Estimated by a model fitted to DFT

compound; space group; case; method; remark; result
alpha-quartz SiO2; P3221; Ag on Si's site next to Ca on Si's site; ML-estimated HSE06; shallow levels aren't counted; E(+1/0) - E_VBM 1.06 eV
4H-silicon carbide; -; (v_C + Ni_i) complex; ML-predicted HSE06; shallow levels aren't counted; E(+2/+1) - E_VBM 1.12 eV
disilicon dinitride oxide; Cmc2_1; (Ca_Si + v_O) complex; estimated HSE06; -; binding energy Eb for (Ca_Si-v_O) (q = -1) formed from Ca_Si (q = -1) + v_O (q = 0) (positive if bound) 2.68 eV
monoclinic hafnium oxide; -; (Fe_Hf + Sr_Hf) complex; ML-estimated HSE06; shallow levels aren't counted; E(+2/+1) - E_VBM 0.19 eV
diamond (carbon); -; (In_C + Si_C) complex; ML-predicted HSE06; -; binding energy Eb for neutral pair from neutral constituents (positive if bound) -1.01 eV
wurtzite gallium nitride; -; (Li_Ga + v_Ga) complex; ML-predicted HSE06; -; binding energy Eb for (Li_Ga-v_Ga) (q = -2) formed from Li_Ga (q = -2) + v_Ga (q = 0) (positive if bound) 0.45 eV
β-Si3N4; P63/m; Sc on Si's site next to a vacancy of N; ML-estimated HSE06; -; binding energy Eb for (Sc_Si-v_N) (q = -3) formed from Sc_Si (q = -1) + v_N (q = -2) (positive if bound) 0.12 eV
rock-salt magnesium oxide; -; (P_Mg + v_Mg) complex; ML-HSE06; -; binding energy Eb for (P_Mg-v_Mg) (q = +2) formed from P_Mg (q = +3) + v_Mg (q = -1) (positive if bound) 2.12 eV
wurtzite ZnO; P63mc; Ge on Zn's site next to Na on Zn's site; ML-predicted HSE06; -; binding energy Eb for (Ge_Zn-Na_Zn) (q = +1) formed from Ge_Zn (q = +2) + Na_Zn (q = -1) (positive if bound) 1.11 eV
monoclinic zirconia; P2_1/c; (Ge_Zr + Lu_Zr) complex; ML-estimated HSE06; shallow levels aren't counted; E(−1/−3) - E_VBM 3.93 eV
wurtzite aluminum nitride; P6_3mc; (Re_Al + S_N) complex; ML-predicted HSE06; -; binding energy Eb for (Re_Al-S_N) (q = +4) formed from Re_Al (q = +3) + S_N (q = +1) (positive if bound) -1.79 eV
zinc-blende gallium antimonide; F-43m; interstitial P (P_i) diffusion, singly negative; ML-HSE06; -; migration barrier 0.88 eV
zircon-type hafnium silicate; -; (B_Si + Mg_Hf) complex; surrogate HSE06; -; binding energy Eb for (B_Si-Mg_Hf) (q = 0) formed from B_Si (q = 0) + Mg_Hf (q = 0) (positive if bound) 1.23 eV
c-silicon; -; (In_Si + N_i) complex; ML-estimated HSE06; shallow levels aren't counted; E(0/−1) - E_VBM 1.12 eV
rock-salt zirconium nitride; Fm-3m; Cl–vacancy pair moving on the Zr sublattice; ML-predicted r2SCAN; -; migration barrier 3.15 eV
anatase TiO2; I41/amd; Sc on Ti's site next to a vacancy of Ti; ML-estimated HSE06; -; binding energy Eb for (Sc_Ti-v_Ti) (q = -5) formed from Sc_Ti (q = -1) + v_Ti (q = -4) (positive if bound) -0.28 eV